Surrogate-model predictions

formula  functional  remark  ideal work of separation [J/m2]
hexagonal Zr(0001) deposited on cubic LaTe(100)  surrogate r²SCAN+rVV10  -  1.75
orthorhombic Na3AgO2(001) deposited on hexagonal ZnO(11-20)  surrogate r²SCAN+rVV10  -  1.33
cubic FeRh(111) deposited on cubic SrO(100)  surrogate r²SCAN+rVV10  this method failed a lab check: work of separation  2.05
cubic MgAg(100) deposited on tetragonal RbAlF4(001)  surrogate r²SCAN+rVV10  this method failed a lab check: work of separation  0.15
Pnma Sb2Se3(101) on P4/nmm LaOF(001)  surrogate r²SCAN+rVV10  -  0.47
hexagonal LaZn5(0001) deposited on trigonal ZrTe2(0001)  surrogate r²SCAN+rVV10  -  0.85
Pnnm NiSb2(101) on Pm-3m RuAl(100)  surrogate r²SCAN+rVV10  -  3.6
Pnma Co2Si(101) on P-421c Pd4Se(110)  surrogate r²SCAN+rVV10  -  3.84
Mn5Si3-type Y5Si3(10-10) deposited on hexagonal Ti(0001)  surrogate r²SCAN+rVV10  -  3.26
tetragonal FePd(101) deposited on α-V3S(110)  surrogate r²SCAN+rVV10  -  3.17
hexagonal LaZn5(0001) deposited on hexagonal Zn(0001)  surrogate r²SCAN+rVV10  -  1.97
AlB2-type YSi2(11-20) deposited on cubic LaSn3(111)  surrogate r²SCAN+rVV10  -  1.27
CuPd(110)/InTaO4(−111) interface  surrogate r²SCAN+rVV10  this method failed a lab check: a work of adhesion's change between two substrates  1.25
Pna21 ZnGeN2(010) on I41/amd BaCu2O2(100)  surrogate r²SCAN+rVV10  -  1.75
R-3 CaPdF6(01-12) on P3121 GaPO4(10-10)  surrogate r²SCAN+rVV10  -  0.7
trigonal Ag2BaS2(0001) deposited on rhombohedral Sb2Te2Se(0001)  surrogate r²SCAN+rVV10  -  0.59
orthorhombic Pt3Ge2(001) deposited on tetragonal ZrO2(101)  surrogate r²SCAN+rVV10  this method failed a lab check: work of separation  0.65
orthorhombic Ni3B(010) deposited on hexagonal HfB2(10-11)  surrogate r²SCAN+rVV10  -  5.08
bcc Ta(100) deposited on Ruddlesden-Popper Ba2ZrS4(001)  surrogate r²SCAN+rVV10  this method failed a lab check: work of separation  1.45
Pnma PtGe(001) on P-6m2 WC(11-20)  surrogate r²SCAN+rVV10  -  3.02
Ni(001) on CaTiO3(100) (orthorhombic perovskite structure)  surrogate r²SCAN+rVV10  this method failed a lab check: a work of adhesion's change between two substrates  1.51
Pm-3n Nb3Ge(111) on Pm-3m TiRe(111)  surrogate r²SCAN+rVV10  -  6.42
cubic PbTe(100) deposited on CdSb-type ZnAs(100)  surrogate r²SCAN+rVV10  -  0.44
cubic FeCo(110) deposited on orthorhombic LaOS(111)  surrogate r²SCAN+rVV10  this method failed a lab check: work of separation  1.35
I4/mcm Ir3Si(001) on Fm-3m ZrC(100)  surrogate r²SCAN+rVV10  -  3.69
hexagonal Ti2InN(0001) deposited on β-TeO3(01-12)  surrogate r²SCAN+rVV10  this method failed a lab check: work of separation  10.61
cubic AcH2(111) deposited on tetragonal PdHg(110)  surrogate r²SCAN+rVV10  -  1.98
cubic Na2Se(110) deposited on triclinic Te3SeO8(001)  surrogate r²SCAN+rVV10  -  0.43
rhombohedral Y2C(0001) deposited on bcc Cs(110)  surrogate r²SCAN+rVV10  -  0.5
bcc Cr(100) deposited on cubic Pd13Te3(100)  surrogate r²SCAN+rVV10  -  3.54
hexagonal Ta3AlC2(0001) deposited on tetragonal CuMnAs(001)  surrogate r²SCAN+rVV10  -  4.32
hexagonal MoN(11-20) deposited on rhombohedral MoS2(0001)  surrogate r²SCAN+rVV10  this method failed a lab check: work of separation  1.42